Estimated by a model fitted to DFT

At the ML-HSE06 level, the N_i–Sn_Ga complex in hexagonal gallium mononitride shows a binding energy (neutral pair from neutral constituents, energy released on pairing) of 1.28 eV.
According to ML-HSE06, the Ta_Si–Ga_Si complex in zinc-blende Si0.5Ge0.5 (ordered alloy) has a binding energy (Ga_Si^{1-} + Ta_Si^{1+} → (Ga_Si–Ta_Si)^{0}, energy released on pairing) of 0.34 eV.
According to ML-HSE06, the Ge_Hf–Ba_Zr complex in ordered Hf0.5Zr0.5O2 (space group No. 7) (ordered alloy) has a binding energy (Ba_Zr^{2-} + Ge_Hf^{0} → (Ba_Zr–Ge_Hf)^{2-}, energy released on pairing) of 0.78 eV.
According to ML-estimated HSE06, Ga on Ge's site next to Te on Ge's site in diamond-cubic Ge (space group Fd-3m) has a binding energy (Fermi level at the valence band maximum, energy released on pairing) of 0.83 eV.
At the ML-HSE06 level, the N_i–H_i complex in wurtzite zinc monoxide (space group No. 186) shows a binding energy (H_i^{1+} + N_i^{1-} → (H_i–N_i)^{0}, energy released on pairing) of 1.79 eV.
At the ML-HSE06 level, the Mg_Al–Ca_Al complex in θ-aluminum(III) oxide shows a binding energy (neutral pair from neutral constituents, energy released on pairing) of 0.71 eV.
According to surrogate HSE06, the N_i–O_Sb complex in zinc-blende gallium(III) antimonide has a binding energy (O_Sb^{1-} + N_i^{1-} → (O_Sb–N_i)^{2-}, energy released on pairing) of 0.71 eV.
At the surrogate HSE06 level, the Nb_Al–La_Al complex in cubic aluminium arsenide shows a binding energy (La_Al^{0} + Nb_Al^{0} → (La_Al–Nb_Al)^{0}, energy released on pairing) of 0.15 eV.
At the ML-estimated HSE06 level, As on C's site next to Co on Si's site in 4H-SiC (space group P63mc) shows a binding energy (As_C^{1+} + Co_Si^{1-} → (As_C–Co_Si)^{0}, energy released on pairing) of 1.1 eV.
At the surrogate HSE06 level, the Zr_i–Nb_Zr complex in monoclinic zirconium(IV) oxide (space group No. 14) shows a binding energy (Nb_Zr^{1+} + Zr_i^{3+} → (Nb_Zr–Zr_i)^{4+}, energy released on pairing) of -0.14 eV.
At the ML-HSE06 level, interstitial N next to interstitial Ni in monoclinic HfO2 (space group P21/c) shows a binding energy (neutral pair from neutral constituents, energy released on pairing) of 1.73 eV.
At the ML-estimated HSE06 level, Ni on Zn's site next to interstitial Co in zinc-blende ZnSe (space group F-43m) shows a binding energy (Ni_Zn^{1-} + Co_i^{1+} → (Ni_Zn–Co_i)^{0}, energy released on pairing) of 0.72 eV.
According to ML-predicted HSE06, the Li_i–Zr_Ga complex in β-gallium sesquioxide has a binding energy (Zr_Ga^{1+} + Li_i^{1+} → (Zr_Ga–Li_i)^{2+}, energy released on pairing) of -0.39 eV.
According to surrogate HSE06, the Na_Si–Mg_Si complex in β-trisilicon tetranitride has a binding energy (Mg_Si^{1-} + Na_Si^{0} → (Mg_Si–Na_Si)^{1-}, energy released on pairing) of 1.27 eV.
According to ML-HSE06, the Sn_Mg–Hf_Mg complex in rock-salt magnesium monoxide has a binding energy (Hf_Mg^{2+} + Sn_Mg^{2+} → (Hf_Mg–Sn_Mg)^{4+}, energy released on pairing) of -1.74 eV.
According to ML-HSE06, the F_i–Ba_Si complex in α-quartz silicon(IV) oxide has a binding energy (Ba_Si^{1+} + F_i^{1+} → (Ba_Si–F_i)^{2+}, energy released on pairing) of 2.26 eV.